Machine-learning estimates, not calculations

1. wurtzite GaN, titanium replacing a gallium atom next to an extra, interstitial cobalt atom: estimated HSE06 (remark: shallow levels aren't counted) ε(+1/0) referenced to the valence band edge 3.16 eV
2. monoclinic HfO2 (P21/c), Ca_Hf-Te_O complex: estimated HSE06 (remark: shallow levels aren't counted) position of the 0/-2 level above the VBM 2.65 eV
3. 4H-SiC (P63mc), single N atom replacing Si with one Be atom in an interstitial position as its nearest neighbour: estimated HSE06 (remark: shallow levels aren't counted) +2/+1 level relative to the VBM 0.76 eV
4. zinc-blende AlAs (F-43m), nearest-neighbour configuration of Na substituting for Al and the As-on-Al substitution: ML-estimated HSE06 (remark: shallow levels aren't counted) transition level above valence band (-1/-2) 1.74 eV
5. m-ZrO2, Cl on O's site next to In on Zr's site: ML-predicted HSE06 (remark: shallow levels aren't counted) energy of the +2/0 transition above the valence band top 0.75 eV
6. α-Al₂O₃ (R3̄c, rhombohedral), interstitial vanadium atom paired with Ca substituting for Al: surrogate HSE06 (remark: shallow levels aren't counted) (+/2+) CTL above the VBM 2.79 eV
7. β-Si3N4, nearest-neighbor pair of interstitial H and As replacing a N atom: surrogate HSE06 (remark: shallow levels aren't counted) +2/+1 level, VBM-referenced 0.1 eV
8. hexagonal La2O3 (P-3m1), Be occupying one La site and Al on the La sublattice on neighbouring sites: ML-HSE06 (remark: shallow levels aren't counted) ε(-1/-3) − E_V 4.95 eV
9. diamond (C), one C atom in an interstitial position immediately neighbouring the Cl_i defect: ML-HSE06 (remark: shallow levels aren't counted) ε(+1/0) referenced to the valence band edge 2.19 eV
10. Si-I, Lu occupying one Si site paired with one Al atom in place of a host Si atom at nearest-neighbour distance: estimated HSE06 (remark: shallow levels aren't counted) transition level for +1/0 relative to the VBM 0.18 eV
11. HfZrO4 (Pc), substitutional Li on the Zr site and an extra F atom between lattice sites on neighbouring sites, an ordered alloy: ML-estimated HSE06 (remark: shallow levels aren't counted) thermodynamic 0/-1 level above the valence band 1.24 eV
12. wurtzite AlN (P63mc), W in place of one Al atom beside Si on the Al site: ML-predicted HSE06 (remark: shallow levels aren't counted) thermodynamic +2/+1 level above the valence band 3.35 eV
13. In0.5Ga0.5As, with In and Ga in alternate (001) planes (the real alloy is mostly random), one Re atom in place of a host In atom with the Be_Ga substitutional defect as its nearest neighbour: surrogate HSE06 (remark: shallow levels aren't counted) ε(+1/0) − E_V 0.37 eV
14. bulk 2H-MoS2, As on the S sublattice as a nearest neighbour of Be substituting for Mo: ML-HSE06 (remark: shallow levels aren't counted) ε(0/-1) referenced to the valence band edge 0.48 eV
15. rutile SnO2, 1NN complex of a single Nb atom replacing Sn with substitutional Te on the O site: ML-estimated HSE06 (remark: shallow levels aren't counted) position of the +3/+1 level above the VBM 0.93 eV
16. zinc-blende GaAs (F-43m), Mo-on-Ga substitution and the Be-on-Ga substitution side by side: ML-estimated HSE06 (remark: shallow levels aren't counted) transition level for 0/-1 relative to the VBM 1 eV